Estimated by a model fitted to DFT

According to ML-predicted HSE06, Hf substituting for Al adjacent to Mn substituting for Al in wurtzite AlN (remark: shallow levels aren't counted) has a transition level above valence band (+1/0) of 1.75 eV.
At the ML-estimated HSE06 level, a nearest-neighbor pair of an Y_Ge substitution and Mg on the Ge site in rutile GeO2 [P42/mnm] shows a binding energy (positive if they attract) (Mg_Ge(-1) + Y_Ge(-1) → Mg_Ge–Y_Ge(-2)) of 0.11 eV.
According to surrogate r2SCAN, the Cr interstitial in charge state +2 in ZrO2 [P21/c] (monoclinic) has a migration barrier of 2.57 eV.
According to estimated HSE06, a complex of carbon at a zirconium site and an extra, interstitial manganese atom in HfZrO4 [Pc] (an ordered alloy) (remark: shallow levels aren't counted) has a thermodynamic charge transition level (-4/-5) from the valence band of 5.21 eV.
According to estimated r2SCAN, interstitial arsenic diffusion in ZnO [P63mc] (wurtzite, charge -1) has a hopping barrier for long-range diffusion of 0.98 eV.
According to estimated HSE06, the Li_i-Mn_i pair in beta-Si3N4 [P63/m] (remark: shallow levels aren't counted) has a +2/+1 level, VBM-referenced of 2.35 eV.
At the estimated HSE06 level, Ba on Hf's site next to Se on O's site in monoclinic HfO2 shows a complex binding energy, Ba_Hf(-2) + Se_O(+2) → Ba_Hf–Se_O(0) of 2.14 eV.
At the ML-HSE06 level, the Hf_Al-Be_i complex in α-Al2O3 (remark: shallow levels aren't counted) shows a E(0/-1) − E_VBM of 7.31 eV.